These calculated values have been blurred a little, so none is exact

| Formula | Space group | Case | Method | Remark | Result |
|---|---|---|---|---|---|
| β-Si3N4 | - | nearest-neighbor pair of hafnium at a silicon site and hafnium in place of one silicon atom | approximate HSE06 | - | binding energy (positive if they attract) (Fermi level at mid-gap) -0.22 eV |
| α-Al2O3 | - | Hf on Al's site next to Mg on Al's site | approximate HSE06 | - | binding energy (positive if they attract) (Hf_Al(-1) + Mg_Al(-1) → Hf_Al–Mg_Al(-2)) -0.61 eV |
| monoclinic ZrO2 | - | Hf replacing a Zr atom next to a H atom at an interstitial site | approximate HSE06 | - | binding energy in the neutral charge state 0.21 eV |
| hexagonal La2O3 | P-3m1 | Zr-on-La substitution and the Y_La substitutional defect on neighbouring sites | approximate HSE06 | - | binding energy for Y_La(0) + Zr_La(-1) → Y_La–Zr_La(-1) 0.47 eV |
| wurtzite ZnO | - | nearest-neighbour configuration of a vacancy on the O sublattice and Sn occupying one Zn site | approximate HSE06 | - | stabilization energy of the pair in Sn_Zn(+2) + v_O(0) → Sn_Zn–v_O(+2) 1.39 eV |
| hafnon, HfSiO4 | - | first-neighbour pair formed by a single O vacancy and La on the Hf sublattice | approximate HSE06 | - | binding energy (positive if they attract) (La_Hf(-1) + v_O(-1) → La_Hf–v_O(-2)) 0.12 eV |
| monoclinic HfO2 | P21/c | F atom at an interstitial site beside substitutional C on the O sublattice | approximate HSE06 | C_O–F_i can rearrange into a lower defect; F_i can rearrange into a lower defect | charge-conserving binding energy for C_O(-2) + F_i(-1) → C_O–F_i(-3) -0.34 eV |
| diamond-cubic Ge | Fd-3m | Ge vacancy beside a V_Ge vacancy | approximate HSE06 | - | binding energy of the pair in charge state -4 1.58 eV |
| diamond cubic Si | Fd-3m | complex of N substituting for Si and substitutional Sb on the Si sublattice | approximate HSE06 | - | binding energy when E_F lies at the valence band's top 0.01 eV |
| alpha-SnO | P4/nmm | nearest-neighbor pair of a H interstitial and substitutional Na on the Sn sublattice | approximate HSE06 | - | neutral-state association energy 1 eV |
| HfZrO4 | Pc | La atom occupying a Hf site paired with substitutional Y on the Zr sublattice, an ordered alloy | approximate HSE06 | the host may rearrange around La_Hf(+1) | defect-pair binding energy for La_Hf(+1) + Y_Zr(-1) → La_Hf–Y_Zr(0) 0.45 eV |
| hexagonal GaN | - | P on the N site next to interstitial H | approximate HSE06 | - | pair binding energy for a Fermi level at the conduction band's bottom 0.45 eV |
| monoclinic Ga2O3 | - | Zn_Ga-V_Ga complex | approximate HSE06 | Zn_Ga–v_Ga can rearrange into a lower defect; v_Ga(+1) can rearrange into a lower defect; the host may rearrange around v_Ga(+1); v_Ga can rearrange into a lower defect | binding energy (positive if they attract) (Zn_Ga(-1) + v_Ga(+1) → Zn_Ga–v_Ga(0)) 0.31 eV |
| bixbyite In2O3 | - | substitutional F on the O sublattice next to N on the O site | approximate HSE06 | F_O–N_O(+5) may not be converged | fixed-charge binding energy for F_O(+1) + N_O(+4) → F_O–N_O(+5) -1.1 eV |
| α-quartz SiO2 | - | interstitial H beside Al on the Si site | approximate HSE06 | - | binding energy evaluated at the valence band's top 0.74 eV |
| 4H-SiC | - | interstitial C atom in the first coordination shell of the C_Si substitutional defect | approximate HSE06 | - | binding energy (positive if they attract) (Fermi level at mid-gap) 3.92 eV |
| ZnTe | F-43m | Cl_Te-V_Te complex | approximate HSE06 | the host may rearrange around Cl_Te–v_Te(+1); v_Te can rearrange into a lower defect | binding energy associated with Cl_Te(+1) + v_Te(0) → Cl_Te–v_Te(+1) 0.54 eV |
| anatase TiO2 | - | Mg occupying one Ti site in the first coordination shell of F occupying one O site | approximate HSE06 | - | binding energy at E_F = mid-gap 0.63 eV |
| rutile GeO2 | P42/mnm | extra H atom between lattice sites immediately neighbouring an empty O lattice site | approximate HSE06 | the atom fills the vacancy | charge-neutral pair binding energy 1.68 eV |
| rhombohedral LaAlO3 | R-3c | nearest-neighbour configuration of substitutional F on the O site and H at an interstitial site | approximate HSE06 | - | charge-conserving binding energy for F_O(+1) + H_i(+1) → F_O–H_i(+2) 0.26 eV |
| diamond | - | substitutional boron on the carbon sublattice next to a carbon atom at an interstitial site | approximate HSE06 | - | binding energy (positive if they attract) (Fermi level at the conduction band's bottom) -0.88 eV |
| cuprite Cu2O | - | nearest-neighbor pair of nitrogen at an oxygen site and substitutional magnesium on the copper sublattice | approximate HSE06 | Mg_Cu–N_O(0) has rearranged away from the named sites | reaction energy gain for Mg_Cu(+1) + N_O(-1) → Mg_Cu–N_O(0) 1.1 eV |
| zinc-blende CdTe | - | Cl-on-Te substitution adjacent to the H_i defect | approximate HSE06 | - | pair binding energy for a Fermi level at mid-gap 0.2 eV |
| crystalline InGaZnO4, with Ga and Zn ordered in rows | - | V_O defect and a vacancy on the O sublattice side by side | approximate HSE06 | - | binding energy (positive if they attract) (between neutral defects) 0.16 eV |
| bulk hexagonal BN | - | Be on B's site next to a vacancy of N | approximate HSE06 | - | complex binding energy, Be_B(0) + v_N(+1) + h⁺ → Be_B–v_N(+2) 2.47 eV |
| CuAu-I ordered InGaAs2 | - | one H atom in an interstitial position and a single Si atom replacing Ga on neighbouring sites, an ordered alloy | approximate HSE06 | - | pair binding energy at total charge 0 0.76 eV |
| cubic CaF2 | - | F vacancy next to a F vacancy | approximate HSE06 | - | energy released by the reaction v_F(0) + v_F(+1) → v_F–v_F(+1) 0.32 eV |